Approximate values from a learned model for real and hypothetical materials

ML-r²SCAN with HSE06 band edges run on monoclinic Sn3Ba2O8 [C2/m], I_O, growth conditions giving the lowest defect formation energy (remark: further charges may be stable) finished: formation energy ΔE_f with the Fermi level at the center of the bandgap = 1.18 eV
an ML model of the study of a defect (r²SCAN, against HSE06's band edges) run on Al7BN8 [Cm], interstitial He (remark: further charges may be stable) finished: energy of formation of the defect with the Fermi energy at the gap centre, in the growth limit that favours it = 1.73 eV
ML-r²SCAN with HSE06 band edges run on tetragonal Ca2Ge7O16 [P-4b2], In_i, growth conditions giving the lowest defect formation energy (remark: further charges may be stable) finished: formation energy ΔE_f with the Fermi level at the center of the bandgap = -0.12 eV
ML-r²SCAN with HSE06 band edges run on orthorhombic ordered AgSn0.5Ge0.5S2 [Pmn2_1], Cl_S, growth conditions giving the lowest defect formation energy (remark: further charges may be stable) finished: formation energy ΔE_f with the Fermi level at the center of the bandgap = 0.86 eV
ML-r²SCAN with HSE06 band edges run on triclinic Sc2S3 (scandium sesquisulfide) [P-1], H_i, growth conditions giving the lowest defect formation energy (remark: further charges may be stable) finished: formation energy ΔE_f with the Fermi level at the center of the bandgap = 1.04 eV
ML-r²SCAN+rVV10 with HSE06 band edges run on tetragonal ordered Mg0.5Cd0.5SiAs2 [I-4], In_Cd, growth conditions giving the lowest defect formation energy (remark: further charges may be stable) finished: formation energy ΔE_f with the Fermi level at the center of the bandgap = 0.26 eV
an ML model of the study of a defect (r²SCAN+rVV10, against HSE06's band edges) run on monoclinic Be8Zn2PoTe9 [Pm], Na_i (remark: further charges may be stable) finished: energy of formation of the defect with the Fermi energy at the gap centre, in the growth limit that favours it = 1.95 eV
ML-r²SCAN+rVV10 with HSE06 band edges run on monoclinic Ga2Te3 (digallium tritelluride) [Cc], Ni_Ga, growth conditions giving the lowest defect formation energy (remark: further charges may be stable) finished: formation energy ΔE_f with the Fermi level at the center of the bandgap = 0.56 eV